Estimates for ideal, clean interfaces

cubic LaSe (100) on top of tetragonal W5Si3 (100) was studied in ML-r²SCAN+rVV10, where its interfacial work of separation equals 2 J m-2.
Within ML-r²SCAN+rVV10, cubic Nb3Sn (111) on top of cubic YbPd (111) is found to have an interfacial work of separation of 2.96 J m-2.
Within ML-r²SCAN+rVV10, hexagonal Pr (0001) on top of rhombohedral RbSmO2 (0001) (remark: this method failed a lab check: work of separation) is found to have an interfacial work of separation of 0.27 J m-2.
Within ML-r²SCAN+rVV10, R-3m HgIn(01-12) on C2/m CuAl(11-2) is found to have an interfacial work of separation of 1.77 J m-2.